Estimates for ideal, clean interfaces

ML-predicted r²SCAN+rVV10 run on Im-3m W(111) on Pm-3m ScPd3(100) finished: work of separation W_sep = 4 J/m²
ML-predicted r²SCAN+rVV10 run on cubic VFeSb (110) grown on monoclinic Pb2O3 (10-1) finished: work of separation W_sep = 3.6 J/m²
ML-predicted r²SCAN+rVV10 run on hexagonal Pd2Si (0001) grown on monoclinic LuNbO4 (22-1) (remark: this method failed a lab check: work of separation) finished: work of separation W_sep = 1 J/m²
ML-predicted r²SCAN+rVV10 run on orthorhombic V6Si5 (011) grown on tetragonal Nb3B2 (100) finished: work of separation W_sep = 4.2 J/m²
ML-predicted r²SCAN+rVV10 run on rhombohedral PtTe (0001) grown on hexagonal Hf (10-10) finished: work of separation W_sep = 2.3 J/m²
ML-predicted r²SCAN+rVV10 run on Fm-3m PtSn2(111) on Fm-3m SrF2(111) (remark: this method failed a lab check: work of separation) finished: work of separation W_sep = 0.3 J/m²
ML-predicted r²SCAN+rVV10 run on P63/mmc GaS(0001) on Fd-3m Ge(111) finished: work of separation W_sep = 0.3 J/m²
ML-predicted r²SCAN+rVV10 run on cubic Ta (100) grown on tetragonal NbAs (103) finished: work of separation W_sep = 3.6 J/m²
ML-predicted r²SCAN+rVV10 run on P6222 NbSi2(10-10) on P-3m1 AgScSe2(10-10) (remark: this method failed a lab check: work of separation) finished: work of separation W_sep = 1.5 J/m²
ML-predicted r²SCAN+rVV10 run on orthorhombic ZrSi2 (021) grown on hexagonal NiSb (10-10) finished: work of separation W_sep = 1.7 J/m²
ML-predicted r²SCAN+rVV10 run on cubic Au (110) grown on tetragonal Co2B (101) finished: work of separation W_sep = 3 J/m²
ML-predicted r²SCAN+rVV10 run on Ti-ended Mn5Si3-type Ti5Si3 (0001)–Fe (110) interface (remark: this method has passed no lab check, and failed one on pairs that react) finished: work of separation W_sep = 4.2 J/m²
ML-predicted r²SCAN+rVV10 run on rhombohedral HgIn (10-14) grown on rhombohedral Ca2AsI (0001) (remark: this method failed a lab check: work of separation) finished: work of separation W_sep = 0.5 J/m²
ML-predicted r²SCAN+rVV10 run on Fm-3m Ni(111) on P-31m Ta2N(0001) finished: work of separation W_sep = 5.5 J/m²
ML-predicted r²SCAN+rVV10 run on F-43m Li2AgSb(110) on Fm-3m SrF2(110) finished: work of separation W_sep = 0.7 J/m²
ML-predicted r²SCAN+rVV10 run on cubic ZrRh3 (110) grown on tetragonal Bi2O2Se (103) (remark: this method failed a lab check: work of separation) finished: work of separation W_sep = 2.2 J/m²
ML-predicted r²SCAN+rVV10 run on tetragonal Hf2Ge (112) grown on trigonal Li2CeN2 (0001) (remark: this method failed a lab check: work of separation) finished: work of separation W_sep = 1.7 J/m²
ML-predicted r²SCAN+rVV10 run on hexagonal AuSn (0001) grown on trigonal CaMg2As2 (0001) (remark: this method failed a lab check: work of separation) finished: work of separation W_sep = 1.9 J/m²
ML-predicted r²SCAN+rVV10 run on I4/mmm In(101) on P4/mbm Ta3B2(100) finished: work of separation W_sep = 2.7 J/m²
ML-predicted r²SCAN+rVV10 run on cubic Yb (111) grown on cubic ZrRu (100) finished: work of separation W_sep = 3.3 J/m²
ML-predicted r²SCAN+rVV10 run on rhombohedral Sb2Te3 (0001) grown on orthorhombic Sn2S3 (001) finished: work of separation W_sep = 0.2 J/m²
ML-predicted r²SCAN+rVV10 run on hexagonal MoP (10-11) grown on cubic Nb (100) finished: work of separation W_sep = 4.3 J/m²
ML-predicted r²SCAN+rVV10 run on rutile-type ZnF2 (100)–W (110) interface (remark: this method has passed no lab check, and failed one on pairs that react) finished: work of separation W_sep = 1.6 J/m²
ML-predicted r²SCAN+rVV10 run on P6/mmm YSi2(10-10) on R-3 BiI3(01-12) (remark: this method failed a lab check: work of separation) finished: work of separation W_sep = 0.5 J/m²